Formula & Space group & Method & Mean hole mass in HSE06 [mₑ] \\
\hline
MgAlON & Pmc2$_{1}$, #26 & ML-HSE06 with spin-orbit coupling where it matters, averaged at 300 K, over all directions & 1.4 \\